Crystal & Functional & Remark & Work of separation W_sep [J m-2] \\
\hline
CuZn(110) on a ζ-Fe2N-structured W2C(111) substrate & ML-r²SCAN+rVV10 & this method failed a lab check & 2.9 \\
Co(0001) on a Co2Si-structured Ni2Si(210) substrate & ML-r²SCAN+rVV10 & this method failed a lab check & 4.1 \\